Machine-learning estimates (not first-principles results)

We ran ML-DFT-PBEsol on MgRh3Zn2 in P4/mmm and found that its estimated band gap is 0.0 eV.
When FeCoIr4Ru in I-4m2 is calculated with ML-DFT-r2SCAN, the estimated band gap is 0.0 eV.